# Values estimated by a neural network

ML-r2SCAN run on largely disordered Zr3Ca on amorphous ZrO2 (remark: a learned potential made the glass; this method failed a lab check) finished: effective gate work function φm,eff = 3.51 eV
ML-r²SCAN+rVV10 run on melt-quenched amorphous IGTO (Sn:Ga:In = 82:11:7) (remark: a learned potential made the glass) finished: formation energy per atom = -1.76 eV atom⁻¹
ML-r²SCAN+rVV10 run on NbIrSe4 [Pmn21, orthorhombic] finished: effective mass of holes = 1.44 m_e
ML-r2SCAN run on melt-quenched amorphous P-W-B-Zn (35 at.% W, 13 at.% B and 13 at.% Zn, balance P) (remark: a learned potential made the glass; the modulus is about 15% above a fully relaxed glass's) finished: E-modulus = 149 GPa
ML-DD-r²SCANH with spin-orbit coupling run on Er3Ir3Se2I7Cl7 [Cmc21, orthorhombic] (remark: 4f levels left out) finished: estimated Eg = 2.53 eV
ML-r2SCAN run on La2Pd(10-11) surface [P-3m1, trigonal] finished: γ_surf = 0.73 J/m2
ML-r2SCAN run on Sn3Ta5O15(2 0 -1) surface [Cm, monoclinic] finished: γ_surf = 0.69 J/m2
an ML model of a dielectric-dependent hybrid + SOC run on PbTiO3/KNbO3 heterojunction, pseudomorphic on YInO3(001) (remark: this method failed a lab check) finished: Ev(PbTiO3) - Ev(KNbO3) = 0.90 eV
ML-r²SCAN and HSE06 run on NdMnPO [P4/nmm, tetragonal] finished: optical permittivity ε_opt = 8.02
ML-r²SCAN+D3 run on melt-quenched amorphous Te-Ge-S-Si (20 at.% Ge, 20 at.% S and 18 at.% Si, balance Te) (remark: a learned potential made the glass) finished: formation energy per atom = -0.13 eV atom⁻¹
ML-r²SCAN with HSE06 band edges run on magnesium gallate [Imma, orthorhombic], Al-for-Mg substitution, defect formation energy minimized over growth conditions (remark: further charges may be stable) finished: formation energy with the Fermi level at midgap = -1.42 eV
ML-r2SCAN run on LiPTeO5 [P-1, triclinic] finished: B0 = 42.7 GPa
ML-r2SCAN run on Lu2ScAgO [P4/mmm, tetragonal] finished: B0 = 102 GPa
ML-DD-RSH-CAM run on ZnMgS2 [Pna21], interstitial Mg (remark: further charges may be stable) finished: ε(1+/0) − Ev = 4.14 eV
an ML model of a dielectric-dependent hybrid + SOC run on LaGa0.75Sc0.25O3/BaZrO3 heterojunction, pseudomorphic on SrZrO3(001) (remark: this method failed a lab check) finished: Ev(LaGa0.75Sc0.25O3) - Ev(BaZrO3) = 0.39 eV
ML-r²SCAN+rVV10 and HSE06 run on Mn2Zn3CoAg6S9 [P1] finished: static εr = 10.0